Predictions of a model fitted to DFT for materials that may not exist:

When BaNb2O6 (P4/mmm, #123) is calculated with ML-r2SCAN, without spin-orbit coupling, over all directions, the mean electron effective mass is 0.47 m_e.